ML-DFT-r2SCAN gives the Ca2Cu2In (310) surface (Immm) a surface energy of 0.84 J/m².

ML-DFT-r2SCAN gives the Li3Co3Ti6O16 (100) surface (P21) a surface energy of 0.98 J/m².

ML-DFT-r2SCAN gives the (10-1) surface of BaNb2O6 (C2/m) a surface energy of 0.63 J/m².

ML-DFT-r2SCAN predicts that the Zr5Sn4 (211) surface (P41212) has a surface energy of 1.48 J/m².